# Learned estimates of DFT results for real and hypothetical materials

Cr₂Ir₇Pb₇F₄₀ (No. 12)
functional: ML-r²SCAN+rVV10
effective mass of electrons: 15.5 m0